{"compound": "hexagonal ScZnSi", "space_group": "P6_3/mmc", "system": "(0001) surface plane", "method": "ML-r²SCAN", "E_vac − EF [eV]": 2.46}
{"compound": "film of tetragonal LaOCl(001) on hexagonal GaN(10-10)", "method": "ML-r2SCAN+rVV10", "remark": "this method failed a lab check", "interface separation energy [J/m²]": 0.54}
{"compound": "orthorhombic Pu2H9C9IO6", "space_group": "Cmce", "system": "(401) surface plane", "method": "ML-r²SCAN", "ionization potential (IP) [eV]": 4.86}
{"compound": "Ti3SiC2 contact on Si(100), with segregated Pt", "method": "ML-r²SCAN", "energy per unit interface area [J/m²]": 0.24}
{"compound": "tetragonal Bi2O2Se(103) covered by cubic Gd3Ga5O12(110)", "method": "ML-r2SCAN+rVV10 with HSE06 band edges", "remark": "4f levels left out", "ΔEv (film relative to the substrate) [eV]": -2.00}
{"compound": "amorphous Co0.66Si0.24O0.1", "method": "ML-r²SCAN", "remark": "a learned potential made the glass", "mass density (ρ) [g/cc]": 7.24}
{"compound": "Ba2Ca2As2O", "space_group": "I4/mmm", "method": "ML-HSE06", "ion-clamped dielectric constant": 7.07}
{"compound": "amorphous Ti0.9Zr0.1O2 on monolayer WSe2", "method": "ML-r2SCAN with hybrid band edges", "remark": "a learned potential made the glass; this method failed a lab check", "conduction band offset (CBO, barrier for electrons) [eV]": -0.31}
{"compound": "orthorhombic BaZnF4(010) covered by cubic InSb(110)", "method": "ML-r2SCAN+rVV10 with HSE06 band edges", "ΔEv (film relative to the substrate) [eV]": 5.15}
{"compound": "cubic K2Pb2S3", "space_group": "I2_13", "method": "ML-r²SCAN", "static dielectric constant κ": 12.7}
{"compound": "triclinic SrCu(SO4)2", "space_group": "P-1", "system": "Sr on the O site (Sr(O))", "method": "ML-r2SCAN with HSE06 band edges", "remark": "further charges may be stable", "E(0/−) - E_VBM [eV]": 3.38}
{"compound": "amorphous boron-carbon-nitrogen-hydrogen (54 at.% B, 8 at.% C, 25 at.% N and 13 at.% H, mass density 2.038 g cm⁻³)", "method": "ML-r²SCAN", "remark": "a learned potential made the glass", "total dielectric constant (electronic + ionic)": 7.5}
{"compound": "tetragonal tin", "space_group": "I4_1/amd", "system": "single aluminum impurity atom", "method": "ML-r²SCAN", "ΔH_sol (elemental solute reference) [eV]": 0.38}
{"compound": "monoclinic MgB2C6", "space_group": "P2_1/c", "system": "(100) surface plane, from the bulk band edges", "method": "ML-HSE06", "ionization potential (IP) [eV]": 3.38}
{"compound": "interface of Ge with Si0.46875Ge0.40625Sn0.125, (001) orientation, at the in-plane lattice constant of Si", "method": "ML-HSE06+SOC", "remark": "this method failed a lab check", "ΔEc (second layer relative to the first layer) [eV]": -0.29}
{"compound": "orthorhombic Cs9FeGe3F24", "space_group": "P222_1", "method": "ML-r²SCAN", "predicted energy band gap [eV]": 2.80}
{"compound": "TiTa35InSi17S18", "space_group": "P3m1", "system": "(10-11) surface", "method": "ML-r²SCAN", "surface energy [J/m²]": 1.44}
{"compound": "Ge24PN31", "space_group": "R3m", "system": "Co on Ge's site", "method": "ML-HSE06", "remark": "further charges may be stable", "E(+/0) - E_VBM [eV]": 0.20}
{"compound": "amorphous Zr0.83Ga0.11Ge0.06O1.95", "method": "ML-r2SCAN with HSE06's shift", "remark": "a learned potential made the glass; this method failed a lab check", "predicted band gap energy by the Tauc method [eV]": 5.10}
{"compound": "RbMoNpO6(OH)·H2O", "space_group": "P21/c", "method": "ML-HSE06", "predicted energy band gap [eV]": 3.80}
{"compound": "amorphous Si90Sc10 oxynitride with 11% N", "method": "ML-r²SCAN", "remark": "a learned potential made the glass", "predicted band gap including tail states [eV]": 3.76}
{"compound": "tetragonal Ba5Ca2Nb3O15", "space_group": "I4", "method": "ML-HSE06", "predicted energy band gap [eV]": 0.00}
{"compound": "rhombohedral Zn4O3Cl2", "space_group": "R-3m", "method": "ML-r2SCAN+rVV10", "compression modulus [GPa]": 70}
{"compound": "hexagonal CsU3O9", "space_group": "P6/mmm", "system": "neutral vacant Cs site (Va(Cs)), Cs-rich", "method": "ML-r²SCAN", "formation energy [eV]": 3.70}